Rough figures, taken from calculations and perturbed at random.

Turning to the Mo Σ5(210) grain boundary with substitutional C at the tight site, the approximate r2SCAN (Ansatz, on a learned potential's structure, mesh ang: 32) segregation energy per defect amounts to about -3.05 eV.
The segregation energy per defect obtained with approximate HSE06 (Ansatz, on a learned potential's structure, coarse mesh) for a Σ5(310) tungsten grain boundary with the atom at its most crowded site removed is about -4.1 eV.
With the approximate DFT-r2SCAN functional, the segregation energy per defect for the Rh Σ19(116) GB with interstitial H (site 1) and S (site 3) plus substitutional H (expanded site) and P (compressed site) works out to -0.29 eV.
For the Si-doped Co Σ27(115) grain boundary (compact substitutional site), the segregation energy per defect expected from approximate r2SCAN (VASP, cutoff ev: 450, grain ang: 13, mesh ang: 32, relaxed ang: 9) is -0.17 eV.
The approximate r2SCAN (Ansatz, on a learned potential's structure, mesh ang: 32) prediction for the segregation energy per defect of a Σ5(210) grain boundary in Mo with O in hole 1 is about -3.14 eV.
In this work, the segregation energy per defect for a Σ = 17 (410) CSL boundary in copper whose large-volume site is occupied by a substitutional oxygen impurity at the approximate r2SCAN (Ansatz, on a learned potential's structure, coarse mesh) level is -0.72 eV.
For the segregation energy per defect of a Σ5(210) copper grain boundary with carbon segregated to interstitial site 1 in a 2-fold supercell, approximate HSE06 (Ansatz, on a learned potential's structure, coarse mesh) yields -1.30 eV.
Method: approximate r2SCAN (Ansatz, on a learned potential's structure, grain ang: 14, mesh ang: 32, relaxed ang: 10); property: segregation energy per defect; structure: a Σ3 (110) twist boundary in molybdenum with interstitial oxygen at position 1; value: -1.42 eV.
The approximate DFT-r2SCAN segregation energy per defect for a (11-23) grain boundary in Ru with its roomy atom taken out and O for its tight atom is about -1.1 eV.
In approximate r2SCAN (Ansatz, relaxing), the segregation energy per defect associated with a Σ17(410) grain boundary in Cu with its roomy atom taken out and its tight atom taken out is -0.02 eV.
Within the approximate r2SCAN (VASP, on a learned potential's structure, cutoff ev: 450, mesh ang: 32, semicore: True) approximation, the segregation energy per defect for Mo Σ3(112) with substitutional O at one expanded GB site in a cell of 2 times the boundary area takes the value about -0.11 eV.
